Learned estimates of DFT results for known or invented materials (not first-principles results):

ML-HSE06+D3 predicts that orthorhombic arsenic trisulfide [Pnma] has an energy of formation of -0.12 eV per atom.
ML-r2SCAN+rVV10 predicts that amorphous Te43Ta37Ti20 oxide (remark: a learned potential made the glass) has a Young's modulus of 70 GPa.